Estimated by a model fitted to DFT

estimated HSE06 gives the 1NN complex of Al occupying one Mg site with substitutional Hf on the Mg site in rock-salt MgO an energy lowering upon pairing, Al_Mg(+1) + Hf_Mg(0) + e⁻ → Al_Mg–Hf_Mg(0) of 0.39 eV. surrogate HSE06 gives the Fe_In-Si_In pair in CuAu-type InGaAs2 (an ordered alloy) a binding energy of the neutral pair of 0.5 eV. ML-HSE06 predicts that Be on Si's site next to a vacancy of Si in beta-Si3N4 has a binding energy (positive if they attract) (Be_Si(-2) + v_Si(-2) → Be_Si–v_Si(-4)) of -1.3 eV. surrogate HSE06 predicts that Zr occupying one C site in the first coordination shell of one K atom in an interstitial position in C (space group Fd-3m) has a pair binding energy (Zr_C(+1) + K_i(+1) → Zr_C–K_i(+2)) of -0.03 eV.